Learned estimates of DFT results for known or invented materials.

ML-r2SCAN meta-GGA gives Ti3Ir2Al [P4/mmm] an interband contribution to ε_2 at 0.5 eV of 52.

ML-r²SCAN with HSE06's shift predicts that amorphous lanthanum hafnium niobium oxide (Hf/(La+Hf+Nb) = 0.35, Nb/(La+Hf+Nb) = 0.18) (remark: a learned potential made the glass; this method failed a lab check) has an optical constant n at 633 nm of 2.086.

ML-r2SCAN meta-GGA predicts that CaAu2O4 [No. 88] has an effective hole mass for density of states calculations of 8.3 mₑ.

ML-HSE06 hybrid DFT gives As2S2O [P21/m] an estimated direct band gap of 2.55 eV.

ML-r2SCAN meta-GGA gives Ca2Ni2Zn [Immm] a crystal binding energy relative to isolated atoms of 3.20 eV per atom.

ML-r²SCAN+U shifted to the HSE06 gap predicts that GaSnF7 [C2221] has an α_dir(589 nm) of 0.0 per μm.

ML-r2SCAN meta-GGA predicts that Ba4YGa5 [No. 123] has an interband contribution to ε_2 at 5 eV of 4.32.

ML-r2SCAN meta-GGA predicts that Sc6NiSn2S14 [No. 143] has a C11 of 115 GPa.

ML-r2SCAN meta-GGA predicts that Nd2Zn16Ge [No. 160] has a density of 7.69 g/cm³.

ML-r2SCAN meta-GGA gives IrZnIn [F-43m] an interband contribution to ε_2 at 1.5 eV of 19.8.

ML-r2SCAN meta-GGA predicts that CaPdSn [No. 62] (remark: probably metallic, and in good metals electrons carry most of the heat) has a lower limit of lattice thermal conductivity of 0.568 W/mK.

ML-r2SCAN meta-GGA predicts that Sr2Co3CuSb4 [No. 115] has a C13 of 53 GPa.

ML-HSE06+D3 gives AgHg2GaTe4 [No. 121] an estimated band gap in the presence of spin-orbit coupling of 0.38 eV.

ML-r²SCAN+rVV10 predicts that C18At22Br4Cd2S2 [No. 2] has a C66 of 8.6 GPa.

ML-r2SCAN meta-GGA gives V_O (q = 0) in molybdenum(VI) oxide [No. 113] (at the O-rich extreme) a defect formation energy (no ionic relaxation) of 4.42 eV.

ML-r2SCAN meta-GGA gives ThCo [Cmcm] a ratio of bulk to shear moduli (K/G) of 4.70.

ML-r²SCAN+U gives orthopyroxene-type cobalt metasilicate a fractional change in magnetic moment per fractional change in volume of 0.03.

ML-r2SCAN meta-GGA gives SrMg3Cu [P21/m] a Re ε_r at 633 nm wavelength of -15.9.

ML-r2SCAN meta-GGA gives K6Rb9Cr5O40 [No. 9] an estimated direct band gap of 1.36 eV.

ML-r²SCAN+rVV10 shifted to the HSE06 gap gives Ba6Rh2AsBr3 [C2/m] an index of refraction along c at a wavelength of 589 nm of 3.51.

ML-r²SCAN+U predicts that MnSc2ZrO6 [P21/c] has an atomic volume of 11.7 Å³/atom.

ML-r2SCAN meta-GGA gives Sr3HfMg5Al2Ag [No. 166] an imaginary dielectric function ε_2(633 nm) of 18.5.

ML-r2SCAN meta-GGA predicts that Dion–Jacobson RbSr2Nb3O10 has a maximum polar-mode LO frequency ω_LO of 938 1/cm.

ML-r2SCAN meta-GGA predicts that ScIr2Ge4 [No. 12] has a Re ε_r at 633 nm wavelength of 7.3.

ML-r²SCAN+rVV10 with HSE06 band edges predicts that H_i in Ba3Sn2P4 [No. 14] (at the allowed chemical potentials that minimize its formation energy) (remark: further charges may be stable) has an E_f(q = +1, E_F = E_VBM) of 0.21 eV.

ML-r2SCAN meta-GGA gives Zn(HF2)2 [No. 70] a birefringence Δn of 0.064.

ML-r²SCAN+rVV10 gives Ba2PtGa [No. 160] a density of 5.90 g/cm³.

ML-r²SCAN+rVV10 predicts that Pd3AuBi6As2 [R-3] has an RMS Fermi velocity of 6.00 ×10⁵ m/s.

ML-r2SCAN meta-GGA predicts that SrY3Cd3 [No. 194] has a N(E_F) with SOC of 0.73 per eV per atom.

ML-r²SCAN+U shifted to the HSE06 gap gives Y2MgF8 [No. 12] a refractive index extrapolated to infinite wavelength of 1.489.

ML-r2SCAN meta-GGA predicts that CsSrH3 [Pm-3m] has an electronic polarizability of 10.8 Å³ per formula unit.

ML-r2SCAN meta-GGA gives SrSmAsO6 [No. 163] a vibrational contribution to the free energy at 298 K of 36 meV/atom.